Estimates for ideal, clean interfaces

PdGe(111) (Pnma) with a DyH2(111) (Fm-3m) overlayer was studied in ML-predicted r2SCAN+rVV10, where its W_sep equals 2.15 J/m2. Within ML-predicted r2SCAN+rVV10, Ti3AlC(100) (Pm-3m) with an Ac(100) (Fm-3m) overlayer is found to have a W_sep of 2.2 J/m2. In(001) (I4/mmm) with a Pd3S(110) (Cmcm) overlayer was studied in ML-predicted r2SCAN+rVV10, where its W_sep equals 2.65 J/m2. Within ML-predicted r2SCAN+rVV10, SrCaGe(001) (Pnma) with a Rb2HgO2(101) (I4/mmm) overlayer is found to have a W_sep of 0.83 J/m2.